# A fitted model's guesses for materials that may not exist

Ba4Bi6Se13 in P21/m / ML-r2SCAN+rVV10 / heat of formation: -1.15 eV/atom
amorphous zirconium tantalum titanium oxide (Zr0.59Ta0.27Ti0.14O2.135) / ML-r2SCAN+rVV10 (remark: a learned potential made the glass) / density: 6.09 g/cm^3
Ni2Au in Immm, (011) surface / ML-r2SCAN / work function: 4.73 eV
sodium gallium tungsten oxide Na3Ga3W2O12 in Ia-3d, No. 230 / ML-HSE06 / estimated energy gap: 4.38 eV
P-3m1 Ti2O(0001) on P63/mmc BN(0001) / ML-r2SCAN+rVV10 with HSE06 band edges (remark: this method failed a lab check) / ΦBn: 1.97 eV
strontium vanadium oxide Sr5V3O13 in P63/m, No. 176 / ML-r2SCAN+U and HSE06 / ε(0): 10.2
largely disordered PtY on amorphous Al2O3 / ML-r2SCAN (remark: a learned potential made the glass) / unrelaxed W_sep: 3.61 J/m²
interface between a-Si0.6Hf0.4O2 and 1L-WS2 / ML-r2SCAN with hybrid band edges (remark: a learned potential made the glass; this method failed a lab check) / conduction-edge offset (barrier for electrons): 2.25 eV
zirconium tantalum nitride Zr8Ta2N3 in P3m1, No. 156 / ML-r2SCAN / ρ(300 K): 103 uOhm cm
Ni (100)/1L-InSe junction / ML-r2SCAN+rVV10 / unrelaxed work of adhesion: 1.88 J/m²
Ca3Zn3Te2Se4 in Pmn21 / ML-r2SCAN / estimated energy gap: 1.87 eV
manganese(IV) fluoride(201) in P42/mnm, No. 136, from the bulk band edges / ML-r2SCAN / ionization energy: 10.28 eV
Sc3YLa4Sr4S16 in Pmc21, No. 26 / ML-r2SCAN+rVV10 / shear elastic modulus: 35.8 GPa
amorphous Sr-N-H-O (12 at.% N, 11 at.% H and 7 at.% O, balance Sr, density 2.135 g/cm³) / ML-r2SCAN+rVV10 (remark: a learned potential made the glass) / elastic modulus: 28.2 GPa
Pd2Ag3Re2In2Zr4Y in I-4, No. 82 / ML-r2SCAN / shear elastic modulus: 48.0 GPa
AlAs0.3125Sb0.6875/CdTe on Zn0.125Cd0.875Se(001) / ML-HSE06 with spin–orbit coupling (remark: this method failed a lab check) / hole barrier from AlAs0.3125Sb0.6875 into CdTe: -0.01 eV